Compound	Symmetry	Case	Method	Formation enthalpy [eV]
BaLa3Mn2	Cmcm	neutral missing La atom, La-rich	ML-r2SCAN	1.39
Rh2YZr	I4/mmm	neutral missing Zr atom, Zr-rich	ML-r2SCAN	2.60